formula; functional; remark; density [g/cm³]
a-Co88B8Cr4; ML-r²SCAN; a learned potential made the glass; 8.60